Compound & Symmetry & System & Method & Remark & Result \\
\hline
cubic GaAs(110) covered by rhombohedral MgTiO3(01-12), fit 2 & - & - & ML-r2SCAN+rVV10 & this method failed a lab check & W_sep 0.60 J m-2 \\
Ca2Ge3AsOs4 & P2/m & - & ML-r2SCAN & - & estimated bandgap energy 0.00 eV \\
orthorhombic SrLu2S4 & Cmcm & S diffusion via vacancies, ion charge: -2, path: the easiest & ML-r2SCAN on a learned potential's paths & - & migration barrier 1.34 eV \\
amorphous Sn81In19 oxide & - & - & ML-r2SCAN+rVV10 & a learned potential made the glass & density ρ 6.65 g/cm³ \\
rhombohedral YTlZnCrFe2O12(0001) surface & R3 & from the bulk band edges & ML-HSE06 & - & valence band maximum below the vacuum level 8.54 eV \\
orthorhombic YF3(010) covered by orthorhombic Zr2Se(010) & - & - & ML-r2SCAN+rVV10 & this method failed a lab check & W_sep 0.79 J m-2 \\
In–Zn–Ge–O glass (14 at.% In, 13.2 at.% Zn, 12.8 at.% Ge and 59.9 at.% O) & - & - & ML-r2SCAN+rVV10 & a learned potential made the glass & density ρ 5.71 g/cm³ \\
ScPt4Al3 & R-3m & - & ML-r2SCAN & - & G-modulus 51 GPa \\
Si–La–Sr–Y–O glass (13.5 at.% Si, 13.1 at.% La, 6.6 at.% Sr, 5.4 at.% Y and 61.4 at.% O) & - & - & ML-r2SCAN & a learned potential made the glass & ε(0) 14.7 \\
tetragonal Na2SrTa2O7(001) surface & I4/mmm & - & ML-r2SCAN & - & surface energy per unit area 0.61 J m-2 \\
a-Ta0.7Hf0.3O2.35/3C-SiC interface & - & - & ML-r2SCAN with hybrid band edges & a learned potential made the glass; this method failed a lab check & conduction band offset (CBO, Ta0.7Hf0.3O2.35 relative to 3C-SiC) 1.53 eV \\
Au(001) deposited on Mg-terminated KMgF3(001) & - & - & ML-r2SCAN+rVV10 with HSE06 band edges & - & n-type Schottky barrier height 5.30 eV \\
film of Mo3Au on a-ZrO2, with 2 O/nm² at the interface & - & - & ML-r2SCAN & a learned potential made the glass & unrelaxed work of separation 2.70 J m-2 \\
hexagonal Pt2In3 & P63/mmc & - & ML-PBEsol with spin–orbit coupling & - & room-temperature resistivity 11.1 μΩ cm \\
tetragonal ScRu5Ga4(100) surface & P4/mmm & - & ML-r2SCAN & - & vacuum work function 4.20 eV \\
monoclinic Fr2Hg3S4(001) surface & C2/c & from the bulk band edges & ML-HSE06 & - & valence band maximum below the vacuum level 4.97 eV \\